- crystalline AlHf on an a-HfO₂ substrate: ML-DFT-r2SCAN (remark: a learned potential made the glass; this method failed a lab check) effective work function 3.61 eV
- Pmmn CuTe(001) on F-43m SiGe(110): ML-r²SCAN+rVV10 with HSE06 band edges (remark: this method failed a lab check) electron barrier 0.78 eV
- Sc₃TiN₄ in Cmmm: ML-DFT-r2SCAN phonon-limited resistivity at 300 K 14.8 μΩ cm
- Gd₆S₂NCl₃O₄ in P1̄: ML-DFT-r2SCAN static permittivity 15.3
- Hf3Re on amorphous HfSiO4: ML-DFT-r2SCAN (remark: a learned potential made the glass; this method failed a lab check) effective work function 3.90 eV
- Cr(111) on top of SrSiO₃(101̄): ML-r²SCAN+rVV10 with HSE06 band edges (remark: this method failed a lab check) electron barrier 1.58 eV
- calcium fluorovanadate in P1̄, evaluated at temperature T = 300 K: ML-DFT-r2SCAN isotopically pure lattice thermal conductivity 1.66 W/(m K)
- CaAs₂O₄ in P1̄: ML-DFT-r2SCAN shear modulus 19.4 GPa
- Y3SSbWO9 in P222: ML-DFT-r2SCAN shear modulus 56 GPa
- Ti3Nb2Al3 in Immm: ML-DFT-r2SCAN plasma frequency 2.79 eV
- Rh in Fm-3m, dilute In solute: ML-DFT-r2SCAN heat of solution from its element -0.41 eV
- Y₂₀GeSbPd₅Pt₅ in P4/nbm: ML-DFT-r2SCAN plasma frequency 1.63 eV
- FePd₄Pt₄ in I4/mmm: ML-DFT-r2SCAN estimated band gap 0.00 eV
- MgCoSn4 in Pmma: ML-DFT-r2SCAN plasma frequency 4.04 eV
- Cs₅InCl₆ in C2/m: ML-r²SCAN+rVV10 hole mass 12.2 m_e
- V5Si3 on Ga2AsSb(001): ML-DFT-r2SCAN interface energy 1.45 J/m²